# Values estimated by a neural network for known or invented materials

ML-r2SCAN+rVV10 with HSE06 band edges gives KLuS2(10-14)/ZnTe(110), fit 2 a valence band discontinuity ΔEv (positive if higher in KLuS2) of -0.97 eV.
ML-r2SCAN+rVV10 predicts that amorphous Ta80Bi10La10 oxide (remark: a learned potential made the glass) has a mass density ρm of 7.65 g cm⁻³.
ML-HSE06 + spin-orbit coupling gives the interface of InxGa1−xAs (x = 0.125) with MgS (substrate: GaAs(001)) (remark: this method failed a lab check) a conduction band discontinuity ΔEc (positive if higher in MgS) of 0.71 eV.
ML-DD-RSH-CAM predicts that Li on Zn's site in ZnO [F-43m] (remark: further charges may be stable) has a (-1/0) acceptor level above the valence band of 1.21 eV.
ML-r2SCAN+rVV10 with HSE06 band edges predicts that a Li atom occupying a Ca lattice site in calcium lanthanum silver telluride CaLaAgTe3 [P21/m] (remark: further charges may be stable) has a (0/+1) donor level above the valence band of 0.01 eV.
ML-HSE06 hybrid DFT gives the francium gold selenide FrAuSe2 [P4/mbm] a clamped-ion dielectric permittivity ε(∞) of 6.02.
ML-HSE06 hybrid DFT predicts that amorphous Ta50As40Sr10 oxide (remark: a learned potential made the glass) has a predicted gap with tail states of 4.68 eV.
ML-HSE06 + spin-orbit coupling gives In0.875Ga0.125As0.125P0.875/MgS0.125Se0.625Te0.25 on GaSb(001) (remark: this method failed a lab check) a valence band discontinuity ΔEv (positive if higher in In0.875Ga0.125As0.125P0.875) of 0.94 eV.
ML-r2SCAN+U on a learned potential's paths gives Mn vacancy migration in manganese molybdenum oxide MnMoO4 [P21212] (ion charge: 2, path: the easiest) a migration energy barrier of 1.06 eV.
ML-r2SCAN meta-GGA gives a neutral O vacancy in Ti2O3(SO4) [C2/m] (O-rich) an energy of formation of 2.13 eV.
ML-r2SCAN meta-GGA predicts that a (001)-oriented surface of intermetallic Ta6Tc5 [Pmmm] has a specific surface energy of 3.05 J m⁻².
an ML model of the study of adsorption in HSE06+D4 (starting from r2SCAN's structures) predicts that the (201) surface of MgTi3Al2Zn4Pd [C2/m] has an E_ads(O) from HSE06+D4 of -2.38 eV.